crystal & space group & system & method & remark & result \\
\hline
MoNb$_{5}$ & Cmmm, no. 65 & - & ML-r2SCAN & - & bulk elastic modulus 187 GPa \\
Bi$_{16}$O$_{40}$S$_{7}$Se (001) & P1, no. 1 & - & ML-r2SCAN & - & surface energy γ 0.40 J/m² \\
β-Lu$_{0.25}$Sc$_{0.75}$GaO$_{3}$/β-Al$_{0.75}$In$_{0.5}$Ga$_{0.75}$O$_{3}$ heterostructure on β-Ga$_{2}$O$_{3}$(010) & - & - & an ML model of a dielectric-dependent hybrid with spin–orbit coupling & this method failed a lab check & valence-band edge of β-Sc$_{0.75}$Lu$_{0.25}$GaO$_{3}$ above that of β-Al$_{0.75}$In$_{0.5}$Ga$_{0.75}$O$_{3}$ 0.16 eV \\
FeTe2 & Pnnm & Mn on Fe's site & an ML model of the study of a defect (r2SCAN, against HSE06's band edges) & further charges may be stable & mid-gap defect formation energy in the most favourable chemical-potential limit 0.57 eV \\
Cd$_{3}$Y (111) & Fm$\bar{3}$m, no. 225 & - & ML-RPBE & - & RPBE-calculated adsorption energy E$_{ads}$ for CO -0.89 eV \\
WLu$_{2}$O$_{6}$ & P2$_{1}$2$_{1}$2$_{1}$, no. 19 & Mn substituting for W (Mn$_{W}$) & ML-r2SCAN with HSE06 band edges & further charges may be stable & charge-state transition level (0/-) referenced to the VBM 1.43 eV \\
Rh$_{2}$Ba$_{8}$N (201) & C2/m, no. 12 & - & ML-r2SCAN & - & surface energy γ 0.25 J/m² \\
Ag$_{2}$Sr$_{6}$S & P2$_{1}$/c, no. 14 & - & ML-r2SCAN & - & estimated E$_{gap}$ 0.00 eV \\